Estimated by a model fitted to DFT

Within ML-HSE06 hybrid DFT, Lu on Hf's site next to Si on O's site in monoclinic HfO2 (P21/c) (remark: shallow levels aren't counted) is found to have a transition level ε(2-/-) measured from the VBM of 3.66 eV.